# A fitted model's guesses for real and hypothetical materials (not first-principles results)

[ML-HSE06+SOC] CdS0.0625Se0.9375/Zn0.375Mg0.625Te on Zn0.4375Cd0.5625Te(110) (remark: this method failed a lab check): ΔE_c (Zn0.375Mg0.625Te relative to CdS0.0625Se0.9375) = 1.58 eV
[ML-HSE06+SOC] junction between Ge0.90625Sn0.09375 and In0.1875Al0.3125Ga0.5As0.8125Sb0.1875, (001) orientation, at the in-plane lattice constant of GaAs (remark: this method failed a lab check): ΔE_c (In0.1875Al0.3125Ga0.5As0.8125Sb0.1875 relative to Ge0.90625Sn0.09375) = 0.23 eV
[ML-HSE06+SOC] junction between GaSb and In0.625Al0.375As0.6875P0.3125, (001) orientation, at the in-plane lattice constant of InP (remark: this method failed a lab check): ΔE_c (In0.625Al0.375As0.6875P0.3125 relative to GaSb) = -0.40 eV
[ML-HSE06+SOC] junction between In0.8125Ga0.1875As and In0.5625Al0.4375As0.625P0.375, (001) orientation, at the in-plane lattice constant of InP (remark: this method failed a lab check): ΔE_c (In0.5625Al0.4375As0.625P0.375 relative to In0.8125Ga0.1875As) = 0.73 eV
[ML-HSE06+SOC] junction between GaSb and In0.125Al0.875Sb, (110) orientation, at the in-plane lattice constant of In0.6875Al0.3125Sb (remark: this method failed a lab check): ΔE_c (In0.125Al0.875Sb relative to GaSb) = 0.89 eV
[ML-HSE06+SOC] In0.3125Ga0.6875As0.375Sb0.625/Al0.75Ga0.25As0.125P0.875 on GaAs(001) (remark: this method failed a lab check): ΔE_c (Al0.75Ga0.25As0.125P0.875 relative to In0.3125Ga0.6875As0.375Sb0.625) = -0.10 eV
[ML-HSE06+SOC] Si0.09375Ge0.90625/Si0.21875Ge0.78125 on Si(110) (remark: this method failed a lab check): ΔE_c (Si0.21875Ge0.78125 relative to Si0.09375Ge0.90625) = -0.02 eV
[ML-HSE06+SOC] junction between Al0.0625Ga0.9375As0.3125P0.6875 and Al0.375Ga0.625As0.75Sb0.25, (110) orientation, at the in-plane lattice constant of In0.125Ga0.875P (remark: this method failed a lab check): ΔE_c (Al0.375Ga0.625As0.75Sb0.25 relative to Al0.0625Ga0.9375As0.3125P0.6875) = -0.39 eV
[ML-HSE06+SOC] junction between Si0.6875Ge0.3125 and Si0.78125Ge0.21875, (001) orientation, at the in-plane lattice constant of Si (remark: this method failed a lab check): ΔE_c (Si0.78125Ge0.21875 relative to Si0.6875Ge0.3125) = -0.03 eV
[ML-HSE06+SOC] Al0.9375Ga0.0625Sb/In0.3125Al0.6875Sb on InAs(001) (remark: this method failed a lab check): ΔE_c (In0.3125Al0.6875Sb relative to Al0.9375Ga0.0625Sb) = 0.00 eV
[ML-HSE06+SOC] junction between InAs0.6875P0.3125 and InAs0.125P0.875, (001) orientation, at the in-plane lattice constant of In0.82Al0.18As (remark: this method failed a lab check): ΔE_c (InAs0.125P0.875 relative to InAs0.6875P0.3125) = 0.26 eV
[ML-HSE06+SOC] junction between Al0.9375In0.0625As0.125P0.875 and Al0.75Ga0.25As0.8125P0.1875, (110) orientation, at the in-plane lattice constant of GaAs0.25P0.75 (remark: this method failed a lab check): ΔE_c (Al0.75Ga0.25As0.8125P0.1875 relative to Al0.9375In0.0625As0.125P0.875) = 0.12 eV
[ML-HSE06+SOC] junction between Si0.78125Ge0.21875 and Si0.6875Ge0.1875Sn0.125, (001) orientation, at the in-plane lattice constant of Ge (remark: this method failed a lab check): ΔE_c (Si0.6875Ge0.1875Sn0.125 relative to Si0.78125Ge0.21875) = 0.26 eV
[ML-HSE06+SOC] Zn0.25Cd0.75Se/In0.625Al0.375Sb on InAs(110) (remark: this method failed a lab check): ΔE_c (In0.625Al0.375Sb relative to Zn0.25Cd0.75Se) = 0.84 eV
[ML-HSE06+SOC] junction between MgS and GaAs0.9375P0.0625, (110) orientation, at the in-plane lattice constant of GaAs0.4375Sb0.5625 (remark: this method failed a lab check): ΔE_c (GaAs0.9375P0.0625 relative to MgS) = -0.96 eV
[ML-HSE06+SOC] junction between ZnS and GaAs, (001) orientation, at the in-plane lattice constant of AlP (remark: this method failed a lab check): ΔE_c (GaAs relative to ZnS) = -0.08 eV
[ML-HSE06+SOC] junction between Al0.6875Ga0.3125N and In0.125Al0.25Ga0.625N, (0001) orientation, at the in-plane lattice constant of AlN (remark: this method failed a lab check): ΔE_c (In0.125Al0.25Ga0.625N relative to Al0.6875Ga0.3125N) = -1.02 eV
[ML-HSE06+SOC] In0.8125Al0.0625Ga0.125Sb/InAs on InAs(001) (remark: this method failed a lab check): ΔE_c (InAs relative to In0.8125Al0.0625Ga0.125Sb) = -0.81 eV
[ML-HSE06+SOC] junction between In0.8125Ga0.1875As and ZnSe0.375Te0.625, (001) orientation, at the in-plane lattice constant of InP (remark: this method failed a lab check): ΔE_c (ZnSe0.375Te0.625 relative to In0.8125Ga0.1875As) = 1.13 eV
[ML-HSE06+SOC] junction between InAs0.6875P0.3125 and In0.375Al0.5625Ga0.0625As, (110) orientation, at the in-plane lattice constant of GaAs (remark: this method failed a lab check): ΔE_c (In0.375Al0.5625Ga0.0625As relative to InAs0.6875P0.3125) = 0.60 eV
[ML-HSE06+SOC] junction between In0.75Al0.25As0.375Sb0.625 and AlAs0.0625Sb0.9375, (001) orientation, at the in-plane lattice constant of AlP (remark: this method failed a lab check): ΔE_c (AlAs0.0625Sb0.9375 relative to In0.75Al0.25As0.375Sb0.625) = 0.11 eV
[ML-HSE06+SOC] junction between In0.0625Al0.6875Ga0.25As and Al0.25Ga0.75As0.9375P0.0625, (001) orientation, at the in-plane lattice constant of InP (remark: this method failed a lab check): ΔE_c (Al0.25Ga0.75As0.9375P0.0625 relative to In0.0625Al0.6875Ga0.25As) = -0.27 eV
[ML-HSE06+SOC] In0.5625Al0.4375As0.125P0.875/Hg0.25Cd0.75S0.125Se0.875 on InP(110) (remark: this method failed a lab check): ΔE_c (Hg0.25Cd0.75S0.125Se0.875 relative to In0.5625Al0.4375As0.125P0.875) = -0.95 eV
[ML-HSE06+SOC] junction between MgSe and Zn0.8125Cd0.1875S0.1875Se0.8125, (001) orientation, at the in-plane lattice constant of Si0.5Ge0.5 (remark: this method failed a lab check): ΔE_c (Zn0.8125Cd0.1875S0.1875Se0.8125 relative to MgSe) = -0.52 eV
[ML-HSE06+SOC] junction between AlAs and ZnSe0.875Te0.125, (001) orientation, at the in-plane lattice constant of GaAs (remark: this method failed a lab check): ΔE_c (ZnSe0.875Te0.125 relative to AlAs) = -0.12 eV
[ML-HSE06+SOC] junction between AlAs0.125Sb0.875 and MgS0.3125Se0.6875, (110) orientation, at the in-plane lattice constant of In0.125Al0.875Sb (remark: this method failed a lab check): ΔE_c (MgS0.3125Se0.6875 relative to AlAs0.125Sb0.875) = -0.52 eV
[ML-HSE06+SOC] junction between Al0.625Ga0.375As and In0.25Ga0.75As0.9375Sb0.0625, (001) orientation, at the in-plane lattice constant of AlAs0.8125Sb0.1875 (remark: this method failed a lab check): ΔE_c (In0.25Ga0.75As0.9375Sb0.0625 relative to Al0.625Ga0.375As) = -0.64 eV
[ML-HSE06+SOC] Al0.5Ga0.5As0.125Sb0.875/InAs0.4375P0.5625 on InP(001) (remark: this method failed a lab check): ΔE_c (InAs0.4375P0.5625 relative to Al0.5Ga0.5As0.125Sb0.875) = -0.86 eV
[ML-HSE06+SOC] junction between In0.5625Al0.4375As0.875Sb0.125 and MgS0.1875Se0.8125, (001) orientation, at the in-plane lattice constant of MgS0.75Te0.25 (remark: this method failed a lab check): ΔE_c (MgS0.1875Se0.8125 relative to In0.5625Al0.4375As0.875Sb0.125) = 0.51 eV
[ML-HSE06+SOC] junction between AlAs0.1875P0.8125 and In0.75Al0.25P, (001) orientation, at the in-plane lattice constant of Al0.375Ga0.625As (remark: this method failed a lab check): ΔE_c (In0.75Al0.25P relative to AlAs0.1875P0.8125) = 0.42 eV
[ML-HSE06+SOC] junction between In0.25Al0.375Ga0.375As and In0.5Ga0.5As, (001) orientation, at the in-plane lattice constant of InP (remark: this method failed a lab check): ΔE_c (In0.5Ga0.5As relative to In0.25Al0.375Ga0.375As) = -0.44 eV
[ML-HSE06+SOC] junction between InAs and In0.5Ga0.5As, (001) orientation, at the in-plane lattice constant of InP (remark: this method failed a lab check): ΔE_c (In0.5Ga0.5As relative to InAs) = 0.19 eV